# Values estimated by a neural network for known or invented materials (not calculations)

Task: estimate the ML-HSE06 result for AuB3Se5 [P1].
Answer: high-frequency dielectric constant ε∞ 7.8

Q: What does ML-HSE06 give for ScSiGe2Bi2Te9 [P-1]?
A: The estimated band gap is 0.8 eV.

Task: estimate the ML-r2SCAN result for a-Al2O3 with a crystalline TiAlN2 metal gate, with 2 O/nm² at the interface (remark: a learned potential made the glass; this method failed a lab check).
Answer: effective workfunction Φ_eff 3.8 eV

Task: estimate the ML-RPBE result for a (11-21) slab of Ti6Ge2As [P-62m].
Answer: RPBE adsorption energy of CH3 -0.4 eV

Q: What does ML-r2SCAN+rVV10 give for amorphous Zn52Al29W19 oxide (remark: a learned potential made the glass)?
A: The E_form is -2.2 eV/atom.

Q: What does ML-r2SCAN give for the amorphous SiO2/HfO2 interface modified by an oxide layer of 50 at.% Lu and 50 at.% Mo on a cation basis (remark: a learned potential made the glass; this method failed a lab check; the HfO2 is largely crystalline)?
A: The ΔVT is -0.12 V.

Task: estimate the ML-r2SCAN+rVV10 result for Cs2NbIn2O [C2/m].
Answer: estimated band gap 0.0 eV

Q: What does ML-r2SCAN give for TaAsC2 [Amm2]?
A: The bulk elastic modulus is 179 GPa.

Task: estimate the ML-r2SCAN+rVV10 with HSE06 band edges result for a B27-TiB (001)/tetragonal copper aluminum disulfide (110) Schottky contact (remark: this method failed a lab check).
Answer: barrier height ΦBn 1.4 eV

Task: estimate the ML-r2SCAN+rVV10 with HSE06 band edges result for V_La in La2LiGaSe5 [Cmc2_1] (optimal growth conditions for forming the defect) (remark: further charges may be stable).
Answer: defect formation enthalpy with the Fermi energy at midgap 2.0 eV

Task: estimate the ML-r2SCAN+rVV10 result for Ba4As2S [I-42d].
Answer: modulus of rigidity 21 GPa

Q: What does ML-r2SCAN+rVV10 with HSE06 band edges give for the zinc (0001)/monolayer phosphorene junction (remark: this method failed a lab check)?
A: The barrier height ΦBn is 0.3 eV.

Q: What does ML-r2SCAN+rVV10 with HSE06 band edges give for Pnma PrScO3(100) on P-4m2 InGaSb2(100) [zincblende (110)] (remark: 4f levels left out)?
A: The VBO (PrScO3 relative to InGaSb2) is -3.3 eV.

Task: estimate the ML-HSE06 result for PbCa3O4 [P3_121].
Answer: estimated band gap 2.9 eV

Task: estimate the ML-r2SCAN+rVV10 result for C5H9LuN2O8 [C222_1].
Answer: effective hole mass 6 m₀

Q: What does ML-r2SCAN+U give for YLaCr2O8 [F222]?
A: The effective mass of electrons is 4 m₀.

Q: What does ML-r2SCAN+rVV10 with HSE06 band edges give for rhombohedral KLaO2 (0001)/tetragonal copper indium sulfide (101)?
A: The VBO (KLaO2 relative to CuInS2) is 0.6 eV.

Q: What does ML-r2SCAN+rVV10 give for ordered ZnS0.875Se0.125 [P-42m]?
A: The E_form is -0.9 eV/atom.

Task: estimate the ML-r2SCAN result for Mg3Ga6HgGe3P13 [P-1].
Answer: modulus of rigidity 37 GPa

Q: What does ML-r2SCAN give for chromium in molybdenum at 650 K?
A: The grain boundary segregation free energy is -0.4 eV.

Q: What does ML-r2SCAN+rVV10 with HSE06 band edges give for the iridium (111)–fluorite-type barium fluoride (111) interface?
A: The barrier height ΦBn is 4.2 eV.

Task: estimate the ML-r2SCAN and HSE06 result for CaTlF5 [P-1].
Answer: static εr 8

Task: estimate the ML-r2SCAN result for La5Rh2In2 [Pmmn].
Answer: estimated band gap 0.0 eV

Task: estimate the ML-r2SCAN result for CaGaAlS4 [Imma].
Answer: effective mass of electrons 0.23 m₀

Q: What does ML-r2SCAN+rVV10 give for Y5BiSb4 [Immm]?
A: The estimated band gap is 0.0 eV.

Task: estimate the ML-r2SCAN result for Ni2Ti3O8 [P6_3mc].
Answer: E_form -2.6 eV/atom

Q: What does ML-HSE06 give for Cu2WO6 [Pc]?
A: The estimated band gap is 1.5 eV.

Task: estimate the ML-r2SCAN result for CsLi2AlS3 [C2/c].
Answer: electronic contribution to the dielectric constant from r2SCAN 3.6

Task: estimate the ML-r2SCAN result for Mn2FeS4 [Imma].
Answer: plasma frequency 1.6 eV

Q: What does ML-r2SCAN give for Ti3VNi2 [Pmma]?
A: The modulus of rigidity is 49 GPa.

Q: What does ML-HSE06 + spin-orbit coupling give for the gallium antimonide/In0.3125Al0.25Ga0.4375As0.75Sb0.25 interface, pseudomorphic on In0.75Al0.25As(001) (remark: this method failed a lab check)?
A: The VBO (GaSb relative to In0.3125Al0.25Ga0.4375As0.75Sb0.25) is 0.6 eV.

Q: What does ML-r2SCAN give for ordered Ta0.5Nb0.5P2 [C2/m]?
A: The estimated band gap is 0.0 eV.